Estimated by a model fitted to DFT

LuMg(100)/Ti3O(10-11) stack by estimated r²SCAN+rVV10 -> work of separation 2.81 J/m²
Ti2O3(11-20)/NdTe(100) stack by estimated r²SCAN+rVV10 -> work of separation 1.31 J/m²
Fe(110)/Ag(111) stack by estimated r²SCAN+rVV10 -> work of separation 2.77 J/m²
Nb2B3(010)/Sr2Nb5O9(001) stack by estimated r²SCAN+rVV10 -> work of separation 2.14 J/m²
CuTe(001)/NdSF(001) stack by estimated r²SCAN+rVV10 (remark: this method failed a lab check: work of separation) -> work of separation 0.3 J/m²
TbAs(100)/Sb2Se3(101) stack by estimated r²SCAN+rVV10 (remark: this method failed a lab check: work of separation) -> work of separation 0.5 J/m²
Ti3B4(001)/PdGe(101) stack by estimated r²SCAN+rVV10 -> work of separation 3.24 J/m²
TaN(10-10) [P-62m]/CaP(10-10) stack by estimated r²SCAN+rVV10 (remark: this method failed a lab check: work of separation) -> work of separation 2.88 J/m²
P42/mnm TaO2(110) on Im-3m Cr(111) by estimated r²SCAN+rVV10 -> work of separation 2.68 J/m²
P42/mnm MgSb2O6(100) on Pn-3m Ag2O(110) by estimated r²SCAN+rVV10 -> work of separation 0.85 J/m²
Ta2C(01-11)/Fe4N(111) stack by estimated r²SCAN+rVV10 -> work of separation 4.55 J/m²
NdAlO3(10-14)/rhombohedral LaAlO3(10-14) stack by estimated r²SCAN+rVV10 -> work of separation 3.68 J/m²
HfSi(001)/MgTe(10-10) stack by estimated r²SCAN+rVV10 (remark: this method failed a lab check: work of separation) -> work of separation 0.87 J/m²
Fm-3m Cs2SnCl6(111) on Fm-3m Rb2O(111) by estimated r²SCAN+rVV10 -> work of separation 0.44 J/m²
Sr2Ru3O10(100)/PtSb(10-10) stack by estimated r²SCAN+rVV10 -> work of separation 1.18 J/m²
Nb2GaC(0001)/Ti5Se4(110) stack by estimated r²SCAN+rVV10 -> work of separation 2.42 J/m²